ML-r²SCAN+SOC predicts that InMg<sub>2</sub>N<sub>4</sub>Ta [Pmn2<sub>1</sub>] has a valence spin splitting of 0.6 meV.
ML-r²SCAN+SOC predicts that IO<sub>20</sub>PbScZr<sub>6</sub> [Cm] has a valence spin splitting of 0.9 meV.
ML-r²SCAN+SOC gives B<sub>3</sub>O<sub>10</sub>Ra<sub>4</sub>Y [I-42d] a valence spin splitting of 3.1 meV.
ML-r²SCAN+SOC gives MgGe2O5 [Pbam] a valence spin splitting of 0.0 meV.
ML-r²SCAN+SOC predicts that Cd<sub>4</sub>In<sub>2</sub>Li<sub>5</sub>S<sub>12</sub>V [P-4] has a valence spin splitting of 0.0 meV.
ML-r²SCAN+SOC gives Na3Sr5CaBi4P [P-62m] a valence spin splitting of 0.0 meV.
ML-r²SCAN+SOC predicts that AlCsF<sub>5</sub>Rb [Pmn2<sub>1</sub>] has a valence spin splitting of 0.4 meV.
ML-r²SCAN+SOC gives Si4H5AgN4Cd2 [P-1] a valence spin splitting of 0.0 meV.